crystal & theory & remark & n-type Schottky barrier [eV] \\
\hline
Fd-3m PrPt2(111) on P3221 SiO2(10-10) & ML-r2SCAN+rVV10 with HSE06 band edges & this method failed a lab check; 4f levels left out & 3.29 \\
Pm-3m PrMg(100) on Pnma GeS(100) & ML-r2SCAN+rVV10 with HSE06 band edges & this method failed a lab check; 4f levels left out & 0.54 \\
ScB$_{2}$(11$\bar{2}$0) (P6/mmm) on top of SnO(001) (P4/nmm) & ML-r2SCAN+rVV10 with HSE06 band edges & this method failed a lab check & -0.19 \\
MnGa(001) (P4/mmm) on top of SiC$_{2}$N$_{4}$(100) (Pn$\bar{3}$m) & ML-r2SCAN+rVV10 with HSE06 band edges & this method failed a lab check & 2.93 \\
Au(111) (Fm$\bar{3}$m) on top of BAs(111)A (F$\bar{4}$3m), lattice match 2 & ML-r2SCAN+rVV10 with HSE06 band edges & this method failed a lab check & 1.33 \\
NiSb$_{2}$(010) (Pnnm) on top of ZnSiN$_{2}$(100) (Pna2$_{1}$) & ML-r2SCAN+rVV10 with HSE06 band edges & this method failed a lab check & 2.43 \\
Ta$_{6}$S(10$\bar{1}$) (C2/c) on top of MgSb$_{2}$O$_{6}$(101) (P4$_{2}$/mnm), lattice match 3 & ML-r2SCAN+rVV10 with HSE06 band edges & this method failed a lab check & -0.22 \\
ThTe(100) (Pm$\bar{3}$m) on top of Ge$_{2}$Sb$_{2}$Te$_{5}$(0001) (P$\bar{3}$m1) & ML-r2SCAN+rVV10 with HSE06 band edges & this method failed a lab check & -0.03 \\
Mo(110) (Im$\bar{3}$m) on top of TlAgTe(001) (Pnma) & ML-r2SCAN+rVV10 with HSE06 band edges & this method failed a lab check & 0.34 \\
TiTc(100) (Pm$\bar{3}$m) on top of MgSiN$_{2}$(010) (Pna2$_{1}$) & ML-r2SCAN+rVV10 with HSE06 band edges & this method failed a lab check & 2.77 \\
I41md NbAs(001) on F-43m LiZnN(110) & ML-r2SCAN+rVV10 with HSE06 band edges & this method failed a lab check & 0.26 \\
Cu$_{2}$SnTe$_{3}$(010) (Imm2) on top of BaZnF$_{4}$(010) (Cmc2$_{1}$) & ML-r2SCAN+rVV10 with HSE06 band edges & this method failed a lab check & 2.58 \\